Source of all values: a machine-learned model estimating the named method's output, not calculations or measurements. Some random noise has been added.

System: K (110) on TiN (110) with 2.6e14 atoms/cm² of F trapped beneath the film (remark: this method has passed no lab check, and failed one on pairs that react); functional: ML-r²SCAN+rVV10; relaxed separation energy per unit area: about 1.17 J/m².
If ML-r²SCAN+rVV10 is used for a film of Rh (001) on 4H-type SiC (10-10) with an amount of N equivalent to 2/3 ML at the interface (remark: this method failed its lab check), the resulting relaxed film-substrate work of separation is about 3.3 J/m².
For the work of separation for the interface between Ga (010) and 4H-type SiC (11-20) containing 1.1e15 H atoms per square centimetre (remark: this method failed its lab check), the ML-r²SCAN+rVV10 value is 1.32 J/m².
If you need the separation energy per unit area (after relaxation, impurity kept on the side that minimizes the energy) for Au (001) bonded to ZrSiO₄ (101) with 1.0e15 atoms/cm² of F in between (remark: not checked against measurements), ML-r2SCAN meta-GGA gives about 1.2 J/m².
ML-r²SCAN+rVV10 predicts the relaxed interfacial work of separation for the Sn (100)/BaO (001) stack with C at a dose of 5.5e14 cm^-2 between the layers (remark: this method failed a lab check: a work of adhesion's change between two substrates) to be about 0.72 J/m².
ML-r²SCAN+rVV10 relaxed work of separation (cost per unit area of detaching the film, with the impurity on the more favourable face) for Bi (0001)/AlN (10-10) with 4.6 atoms of Mg per square nanometre between film and substrate (remark: this method failed its lab check): about 1.49 J/m².
The ML-r²SCAN+rVV10 prediction for the work of separation after relaxation of an overlayer of Ba (110) on Zr-ended ZrB₂ (0001) with an amount of B equivalent to 0.83 ML at the buried interface (remark: this method has passed no lab check, and failed one on pairs that react) is about 2.21 J/m².
The ML-r2SCAN meta-GGA prediction for the relaxed work of separation (cost per unit area of detaching the film, with the impurity on the more favourable face) of the Cu (111)/YF₃ (010) interface after the addition of O at a dose of 2.7e14 cm^-2 (remark: not checked against measurements) is 0.5 J/m².
Turning to the Ir (111)/RuB₂ (110) interface after the addition of a sheet density of 9.1e14 P atoms per cm² (remark: not checked against measurements), the ML-r2SCAN meta-GGA relaxed work of adhesion amounts to 1.8 J/m².
